# A fitted model's guesses (not first-principles results)

## Sr2In3Ga2 in Cmmm
ML-r²SCAN results
ρλ product along the best axis: 13.5 ×10⁻¹⁶ Ω m²

## RaMg2CdH8 in R-3
ML-r²SCAN + spin-orbit coupling results
spin-splitting energy ΔE (VB): 0.00 meV

## MnCr3V4O16 in P1
ML-HSEsol results
predicted smallest direct gap: 1.99 eV

## a-Ge45Sb29Te26
ML-r²SCAN+rVV10 results
remark: a learned potential made the glass
mean coordination number: 3.3